Pt5Nb4Fe4 in I4/m, #87 / ML-DFT-r2SCAN / V/N 15 Å³/atom